Rough figures, taken from calculations and perturbed at random

α-quartz SiO₂ (space group No. 154), P_Si–Oᵢ pair; approximate HSE06; binding energy (positive if they attract) (between neutral defects) 4.2 eV
wurtzite AlN, He diffusing interstitially, q = 0; approximate r2SCAN; migration barrier (along [0 0 1]) 1.74 eV
Ga1 In1 O4 Zn1 (space group No. 10), N_O–Vac_In pair, chemically ordered alloy; approximate HSE06 (remark: N_O–v_In(+4) may not be converged; N_O(+4) may not be converged; the host may rearrange around v_In(0)); binding energy (positive if they attract) (N_O(+4) + v_In(0) → N_O–v_In(+4)) 5.41 eV
tetragonal GeO₂, Ga_Ge–Hᵢ pair; approximate HSE06; binding energy (positive if they attract) (between neutral defects) 4.43 eV
m-HfO₂, La_Hf–Lu_Hf pair; approximate HSE06 (remark: the host may rearrange around La_Hf–Lu_Hf(+2); the host may rearrange around La_Hf(+2)); binding energy (positive if they attract) (Fermi level at the host's own trapped hole's level) 0.76 eV
zinc-blende AlAs, As-vacancy-assisted migration of As-site Sb, q = -1; approximate r2SCAN; migration barrier (in all three dimensions) 2.77 eV
cubic Y2O3 (space group Ia-3), Si on Y's site; approximate HSE06; transition level above valence band (+1/-1) 4.33 eV
hexagonal La2O3 (space group P-3m1), Si on La's site next to interstitial O; approximate HSE06; binding energy (positive if they attract) (Si_La(+1) + O_i(+1) → Si_La–O_i(+2)) 0.45 eV
B1 N1 (space group No. 216), C_N–S_N pair; approximate HSE06; transition level above valence band (+1/0) 0.42 eV
bixbyite In2O3 (space group Ia-3), vacancy of O next to a vacancy of O; approximate HSE06; binding energy (positive if they attract) (v_O(+2) + v_O(+2) → v_O–v_O(+4)) -1.13 eV
hexagonal GaN, Mn_Ga–Vac_Ga pair; approximate HSE06; transition level below conduction band (+2/+1) 2.67 eV
diamond cubic Si, B_Si–Pt_Si pair; approximate HSE06; transition level above valence band (0/-1) 0.63 eV
monoclinic ZrO2 (space group P21/c), C on O's site next to C on O's site; approximate HSE06 (remark: a level of C_O–C_O may be missing); binding energy (positive if they attract) (C_O(-2) + C_O(+2) → C_O–C_O(0)) 4.83 eV
beta-Ga2O3 (space group C2/m), C on O's site next to F on O's site; approximate HSE06 (remark: the host may rearrange around C_O–F_O(+3)); transition level above valence band (+3/+1) 2.02 eV
diamond-cubic Ge, B_Ge–B_Ge pair; approximate HSE06; binding energy (positive if they attract) (B_Ge(-1) + B_Ge(-1) → B_Ge–B_Ge(-2)) -1.2 eV
molybdenite (MoS₂) (space group No. 194), W_Mo–Vac_Mo pair; approximate HSE06; binding energy (positive if they attract) (W_Mo(0) + v_Mo(0) → W_Mo–v_Mo(0)) 0.16 eV
zinc-blende BAs, vanadium diffusing interstitially, q = 0, unpaired electrons: 1; approximate r2SCAN (remark: If the spin changes on the way, to 3 unpaired electrons, the barrier in r2SCAN could be as low as 2.75 eV; If the spin changes on the way, to 3 unpaired electrons, the barrier in HSE06 could be as low as 2.60 eV); migration barrier (in all three dimensions) 2.57 eV
rhombohedral LaAlO₃, B diffusing interstitially, q = +3; approximate r2SCAN; migration barrier (within the (0 0 1) plane) 1.91 eV
rutile SnO₂, Cl diffusing interstitially, q = +1; approximate r2SCAN; migration barrier (along [0 0 1]) 0.82 eV
2H-WSe2 (space group P63/mmc), Nb on W's site next to O on Se's site; approximate HSE06; transition level above valence band (0/-1) 0.1 eV
α-Al2O3 (space group R-3c), Ga on Al's site next to a vacancy of Al; approximate HSE06 (remark: Ga_Al–v_Al(+1) can rearrange into a lower defect; Ga_Al–v_Al can rearrange into a lower defect); transition level above valence band (+1/0) 0.91 eV
hafnon (HfSiO₄), N_O–N_O pair; approximate HSE06; binding energy (positive if they attract) (N_O(-1) + N_O(-1) → N_O–N_O(-2)) 0.17 eV
Hf1 O4 Zr1 (space group No. 7), W_Hf–Vac_O pair, chemically ordered alloy; approximate HSE06 (remark: some electrons of W_Hf–v_O(-3) may be the host's own; some electrons of W_Hf(-3) may be the host's own); binding energy (positive if they attract) (W_Hf(-3) + v_O(0) → W_Hf–v_O(-3)) 1.86 eV
cubic diamond (C), B_C–O_C pair; approximate HSE06; transition level above valence band (+1/0) 1.47 eV
wurtzite ZnO (space group No. 186), Cu_Zn–S_O pair; approximate HSE06 (remark: Cu_Zn–S_O can rearrange into a lower defect; at or just beyond a band edge in HSE06); transition level above valence band (0/-1) 2.5 eV
CaF2 (space group Fm-3m), Cd migration by the vacancy mechanism, fluorite-type, on Ca's site, paired with a vacancy of Ca, charge -2; approximate HSE06; migration barrier (in all three dimensions) 1.49 eV
ordered zinc-blende SiGe, W diffusing interstitially, q = 0; approximate HSE06 (remark: At the highest saddle the closed shell isn't the lowest electronic state; If the spin changes on the way, to 2 unpaired electrons, the barrier in r2SCAN could be as low as 2.16 eV; If the spin changes on the way, to 2 unpaired electrons, the barrier in HSE06 could be as low as 2.18 eV; If the spin changes on the way, to 4 unpaired electrons, the barrier in r2SCAN in the smaller cell could be as low as 2.20 eV); migration barrier (in all three dimensions) 2.6 eV
zinc-blende InP, Sb diffusing interstitially, q = +1; approximate r2SCAN; migration barrier (in all three dimensions) 0.84 eV
zinc-blende GaP (space group F-43m), Cd on Ga's site next to Mg on Ga's site; approximate HSE06; binding energy (positive if they attract) (between neutral defects) 0.41 eV
zinc-blende ZnTe, Si diffusing interstitially, q = +2; approximate r2SCAN; migration barrier (in all three dimensions) 1.69 eV
tetragonal SrTiO₃, N diffusing interstitially, q = +3; approximate r2SCAN; migration barrier (within the (0 0 1) plane) 0.34 eV
zinc-blende GaAs (space group F-43m), Ga on As's site next to In on Ga's site; approximate HSE06; binding energy (positive if they attract) (Ga_As(0) + In_Ga(0) → Ga_As–In_Ga(0)) 0.06 eV